| crystal | symmetry | case | theory | work function [eV] |
|---|---|---|---|---|
| Ca30Bi2Pd3Rh5 | C2/m | (10-2) surface | ML-r²SCAN+rVV10 | 2.82 |